Surrogate-model predictions

crystal	symmetry	case	method	remark	result
monoclinic gallium(III) oxide	-	iron interstitial next to an iron interstitial	ML-hybrid DFT (HSE06)	shallow levels aren't counted	triple donor level (3+/2+) above E$_{v}$ 1.64 eV
4H-silicon carbide	-	silicon-site chlorine next to carbon-site oxygen	estimated hybrid DFT (HSE06)	shallow levels aren't counted	triple donor level (3+/2+) above E$_{v}$ 0.51 eV
monoclinic hafnia	P2$_{1}$/c, No. 14	hafnium-site niobium next to an oxygen-on-hafnium antisite	ML-estimated hybrid DFT (HSE06)	shallow levels aren't counted	triple acceptor level (2−/3−) above E$_{v}$ 4.16 eV